Surrogate-model predictions

We ran ML-predicted HSE06 on the nearest-neighbour configuration of substitutional P on the Hf site and Li at an interstitial site in monoclinic HfO2 (remark: shallow levels aren't counted) and found that its depth of the +2/0 level below the CBM is 1.88 eV.